crystal; symmetry; system; method; ionization potential [eV]
CuMgPuTe3; C222; (100) surface plane; ML-DFT-r2SCAN; 5.0
YAl2N3; P-3m1; (10-12) surface plane; ML-r2SCAN+rVV10; 3.5
NiTh(LaO3)2; R-3; (10-11) surface; ML-r2SCAN+U; 4.7
ScAlSe3; Ama2; (100) surface plane; ML-r2SCAN+rVV10; 6.3
BaSr2Cd6As6; R3c; (11-20) surface; ML-r2SCAN+rVV10; 4.1
Cs4SrI6; R-3c; (10-11) surface; ML-r2SCAN+rVV10; 5.4
LiSrAgSiSe4; I-4; (100) surface plane; ML-DFT-r2SCAN; 5.6
RbCoMn2O6; Cmcm; (001) surface; ML-r2SCAN+U; 3.2
In2Sn2O7; I4/m; (110) surface; ML-DFT-r2SCAN; 6.9
CaO; Pbca; (010) surface; ML-DFT-r2SCAN; 4.0
PbTaNbO6; P312; (0001) surface plane; ML-DFT-r2SCAN; 5.7
PtSeO3; P21/m; (001) surface plane; ML-r2SCAN+rVV10; 5.4
CuInP4; F222; (110) surface; ML-DFT-r2SCAN; 5.0
ordered Mg0.75Cd0.25O; Cmmm; (021) surface plane; ML-DFT-r2SCAN; 5.0
Na3InSe2Cl2; P-4m2; (001) surface plane; ML-r2SCAN+rVV10; 5.7
K5AlW6O22; C2; (100) surface plane; ML-DFT-r2SCAN; 5.9
Cs4Re2O9; P21; (10-2) surface; ML-DFT-r2SCAN; 4.5
MgSrO2; P2/m; (201) surface plane; ML-DFT-r2SCAN; 4.1
Zn2InAgPdSe5; C2/m; (001) surface plane; ML-r2SCAN+rVV10; 5.3
Mg3CoFeS5; P1; (001) surface plane; ML-r2SCAN+rVV10; 5.0
B3AsSe2; P3m1; (11-20) surface; ML-DFT-r2SCAN; 5.3
FrAuNpTe3; Cmcm; (312) surface plane; ML-r2SCAN+rVV10; 4.2
SiSe; P2221; (520) surface plane; ML-DFT-r2SCAN; 5.2
Sr2CaCl2O6; Pmmn; (010) surface plane; ML-DFT-r2SCAN; 5.6
Zn4B6O13; I-43m; (110) surface; ML-DFT-PBEsol; 6.9
Na17Al5O16; Cm; (101) surface plane; ML-DFT-r2SCAN; 3.5
NaScO2; R-3m; (10-11) surface plane; ML-DFT-r2SCAN; 4.4
Rb2PaUO6; P4/mmm; (110) surface plane; ML-DFT-r2SCAN; 4.0
Gd3YO6; R-3; (21-34) surface plane; ML-r2SCAN+rVV10; 4.5
HgAs2Se4; P42/m; (100) surface plane; ML-r2SCAN+rVV10; 5.6
K3GdF6; P21/c; (10-2) surface plane; ML-DFT-r2SCAN; 6.6
BaSb2F8; C2/m; (100) surface plane; ML-DFT-r2SCAN; 7.2